Surrogate-model predictions for known or invented materials (not first-principles results).

Formula & Space group & System & Theory & Remark & Result \\
\hline
ScOs3 & P63/mmc & (30-31) surface & ML-DFT-r2SCAN & - & surface energy 2.51 J/m² \\
type-I clathrate Ba$_{4}$Au$_{3}$Si$_{20}$ & - & - & ML-r²SCAN, quasi-harmonic to first order & - & mean linear thermal expansion at 300 K by r2SCAN 8.7 10⁻⁶/K \\
P-4m2 InGaP2(100) [zincblende (110)] on Pcca BiGaO3(010) & - & - & ML-r²SCAN+rVV10 with HSE06 band edges & - & valence offset (film less substrate) 1.41 eV \\
single-layer Sb$_{2}$Te$_{3}$ supported on As (01-12) & - & - & ML-r²SCAN+rVV10 & - & unrelaxed work of separation 0.35 J/m² \\
KSnO$_{2}$F & P4/nmm & - & ML-DFT-HSE06 & - & predicted band gap 3.45 eV \\
β-(Al$_{x}$Ga$_{1-x}$)$_{2}$O$_{3}$ (x = 0.625)/β-Al$_{x}$In$_{1-x}$GaO$_{3}$ (x = 0.75), (−201) orientation, at the in-plane lattice constant of β-Al$_{0.5}$Ga$_{1.5}$O$_{3}$ & - & - & an ML model of a dielectric-dependent hybrid with spin–orbit coupling & this method failed a lab check & electron barrier from the first layer into the second -0.55 eV \\
Cu with Mg in solid solution (650 K) & - & - & ML-DFT-r2SCAN & - & free energy of segregation to grain boundaries -0.46 eV \\
Sc$_{5}$Ni$_{2}$Bi & R-3m & - & ML-DFT-r2SCAN & - & predicted band gap 0.00 eV \\